Surrogate-model predictions

- BaPd (010) (Cmcm)/NdOCl (001) (P4/nmm): ML-predicted r²SCAN+rVV10 (remark: this method failed a lab check: work of separation) work of separation 0.4 J m-2
- Zr (0001) bonded to cubic perovskite-type SrMoO3 (110): ML-predicted r²SCAN+rVV10 (remark: this method has passed no lab check, and failed one on pairs that react) work of separation 3.3 J m-2
- F-43m TiCoSb(110) on I-42d AgGaSe2(101): ML-predicted r²SCAN+rVV10 work of separation 1.6 J m-2
- BaAg5 (10-10) (P6/mmm)/ZrH2 (101) (I4/mmm): ML-predicted r²SCAN+rVV10 work of separation 1.5 J m-2
- ThCl4 (001) (I41/amd)/GaSb (100) (F-43m): ML-predicted r²SCAN+rVV10 work of separation 0.3 J m-2
- Ag (001) bonded to antifluorite-type Na2O (111): ML-predicted r²SCAN+rVV10 (remark: this method failed a lab check: a work of adhesion's change between two substrates) work of separation 0.5 J m-2
- In (110) (I4/mmm)/LaNbO4 (22-1) (C2/c): ML-predicted r²SCAN+rVV10 (remark: this method failed a lab check: work of separation) work of separation 0.7 J m-2
- PtCoO2 (01-12) (R-3m)/As2Se3 (010) (P21/c): ML-predicted r²SCAN+rVV10 (remark: this method failed a lab check: work of separation) work of separation 0.7 J m-2
- Bi (01-12) (R-3m)/NbB (111) (Cmcm): ML-predicted r²SCAN+rVV10 work of separation 1.9 J m-2
- Pa-3 PdSb2(100) on P6/mmm VB2(10-12): ML-predicted r²SCAN+rVV10 work of separation 2.4 J m-2
- Ni3S2 (10-11) (R32)/Mg3NF3 (100) (Pm-3m): ML-predicted r²SCAN+rVV10 (remark: this method failed a lab check: work of separation) work of separation 1.4 J m-2
- Cu (100) (Fm-3m)/BiO2 (100) (C2/c): ML-predicted r²SCAN+rVV10 (remark: this method failed a lab check: work of separation) work of separation 1.2 J m-2